Task: estimate the ML-r2SCAN+rVV10 result for Na2Li2SeSBr12 in C2/c.
Answer: effective mass (holes) 4 m_0

Q: What does ML-r2SCAN+U give for Sr<sub>9</sub>Fe<sub>4</sub>Co<sub>2</sub>Te<sub>3</sub>O<sub>27</sub> in Pbam?
A: The effective mass (holes) is 1.9 m_0.

Task: estimate the ML-r2SCAN+rVV10 result for KYZnBr6 in P-31c, No. 163.
Answer: effective mass (holes) 6 m_0

Q: What does ML-r²SCAN give for Ca<sub>3</sub>Zn<sub>6</sub>(B<sub>3</sub>O<sub>10</sub>)(BO<sub>3</sub>)<sub>2</sub>F in P6<sub>3</sub>/m?
A: The effective mass (holes) is 4 m_0.

Q: What does ML-r2SCAN+rVV10 give for Ga<sub>4</sub>SiGe<sub>7</sub>Se<sub>14</sub> in P2<sub>1</sub>2<sub>1</sub>2<sub>1</sub>?
A: The effective mass (holes) is 1.3 m_0.

Task: estimate the ML-r2SCAN+rVV10 result for Ag<sub>3</sub>GeP<sub>7</sub> in P2<sub>1</sub>/m.
Answer: effective mass (holes) 0.5 m_0

Task: estimate the ML-r²SCAN result for Li<sub>4</sub>RhCuO<sub>6</sub> in C2.
Answer: effective mass (holes) 4 m_0

Task: estimate the ML-r²SCAN result for LuBGe<sub>2</sub>O<sub>7</sub> in C2.
Answer: effective mass (holes) 4 m_0

Q: What does ML-r2SCAN+rVV10 give for CaAu2F12 in Pbca?
A: The effective mass (holes) is 10 m_0.

Task: estimate the ML-r2SCAN+rVV10 result for Cs<sub>2</sub>RuBr<sub>6</sub> in C2/m.
Answer: effective mass (holes) 5 m_0

Q: What does ML-r²SCAN give for Ga<sub>2</sub>WN<sub>4</sub> in P4<sub>1</sub>22?
A: The effective mass (holes) is 1.0 m_0.

Q: What does ML-r2SCAN+rVV10 give for Cs<sub>3</sub>Rb<sub>3</sub>Ac<sub>2</sub>O<sub>6</sub> in Imma?
A: The effective mass (holes) is 1.9 m_0.

Task: estimate the ML-r2SCAN+U result for Al<sub>3</sub>RhO<sub>6</sub> in Pc.
Answer: effective mass (holes) 5 m_0

Task: estimate the ML-r2SCAN+rVV10 result for Fr<sub>2</sub>KAmCl<sub>6</sub> in Fm-3m.
Answer: effective mass (holes) 11 m_0

Task: estimate the ML-r2SCAN+rVV10 result for Tl<sub>2</sub>Hg<sub>2</sub>PdF<sub>8</sub> in C2/m.
Answer: effective mass (holes) 5 m_0

Q: What does ML-r²SCAN give for TlGa<sub>2</sub>AlS<sub>6</sub> in C2/c?
A: The effective mass (holes) is 1.5 m_0.